GaAu<sub>6</sub>CuSr<sub>2</sub> (C2/m, no. 12) was studied in ML-DFT-r2SCAN, where its intraband plasma frequency equals 4.2 eV.
Within ML-r2SCAN+U, V<sub>2</sub>RuO<sub>5</sub> (C2/c, no. 15) is found to have an intraband plasma frequency of 0.8 eV.
Within ML-DFT-r2SCAN, Al<sub>2</sub>Zr<sub>2</sub>Sc (P4/mbm, no. 127) is found to have an intraband plasma frequency of 3.0 eV.
Within ML-DFT-r2SCAN, Hf3Au (Pm-3n) is found to have an intraband plasma frequency of 3.7 eV.
Within ML-r2SCAN+rVV10, Bi<sub>2</sub>MgPr<sub>6</sub> (P-62m, no. 189) is found to have an intraband plasma frequency of 1.8 eV.
Within ML-DFT-r2SCAN, IrGa<sub>4</sub>Mn<sub>7</sub>Sc<sub>21</sub>Ca<sub>3</sub> (P4mm, no. 99) is found to have an intraband plasma frequency of 1.5 eV.
Within ML-DFT-r2SCAN, Pb<sub>3</sub>Y<sub>5</sub>P (P6<sub>3</sub>/mcm, no. 193) is found to have an intraband plasma frequency of 1.1 eV.
Sn<sub>2</sub>Sb (R-3m, no. 166) was studied in ML-DFT-r2SCAN, where its intraband plasma frequency equals 1.7 eV.